Machine-learning estimates, not calculations

{"compound": "Im-3m W(100) on C2/m As2Te3(001)", "method": "surrogate r2SCAN+rVV10", "remark": "this method failed a lab check: work of separation", "work of separation [J m-2]": 3.69}
{"compound": "cubic ZrN(100)/SiC(100) (F-43m) stack", "method": "surrogate r2SCAN+rVV10", "remark": "this method failed a lab check: work of separation", "work of separation [J m-2]": 3.55}
{"compound": "LaB6(111)/Co(0001) interface", "method": "surrogate r2SCAN+rVV10", "remark": "this method has passed no lab check, and failed one on pairs that react", "work of separation [J m-2]": 2.7}
{"compound": "Im-3m Mo(100) on Pnma NiSi(011)", "method": "surrogate r2SCAN+rVV10", "work of separation [J m-2]": 4.39}
{"compound": "P6/mmm NbB2(10-11) on Cmce CoGe2(110)", "method": "surrogate r2SCAN+rVV10", "work of separation [J m-2]": 2.85}
{"compound": "tetragonal TaMoN(001)/B27-TiB(210) stack", "method": "surrogate r2SCAN+rVV10", "work of separation [J m-2]": 3.85}
{"compound": "tetragonal Nb3B2(100)/monoclinic NbAs2(001) stack", "method": "surrogate r2SCAN+rVV10", "work of separation [J m-2]": 3.83}
{"compound": "cubic SrMg(100)/rhombohedral Bi2Se3(0001) stack", "method": "surrogate r2SCAN+rVV10", "remark": "this method failed a lab check: work of separation", "work of separation [J m-2]": 2.32}
{"compound": "I4/mmm Pt2Si(101) on Cmcm BaZnOS(011)", "method": "surrogate r2SCAN+rVV10", "remark": "this method failed a lab check: work of separation", "work of separation [J m-2]": 1.18}
{"compound": "cubic MgAu(100)/trigonal Ho2O2Se(0001) stack", "method": "surrogate r2SCAN+rVV10", "remark": "this method failed a lab check: work of separation", "work of separation [J m-2]": 1.38}
{"compound": "cubic YPd3(111)/hexagonal TaS2(0001) stack", "method": "surrogate r2SCAN+rVV10", "work of separation [J m-2]": 2.1}
{"compound": "cubic YMg(100)/orthorhombic FeAl3Si2(001) stack", "method": "surrogate r2SCAN+rVV10", "work of separation [J m-2]": 2.79}
{"compound": "orthorhombic NbB(111)/L12 VIr3(110) stack", "method": "surrogate r2SCAN+rVV10", "work of separation [J m-2]": 6.55}
{"compound": "corundum-structured Ga2O3(0001)/Re(0001) interface", "method": "surrogate r2SCAN+rVV10", "remark": "this method failed a lab check: a work of adhesion's change between two substrates", "work of separation [J m-2]": 1.44}
{"compound": "hexagonal NbB2(0001)/cubic YMg(110) stack", "method": "surrogate r2SCAN+rVV10", "work of separation [J m-2]": 4.06}
{"compound": "P42/ncm AuBr(001) on P-3m1 Ba3MgNb2O9(01-11)", "method": "surrogate r2SCAN+rVV10", "work of separation [J m-2]": 0.45}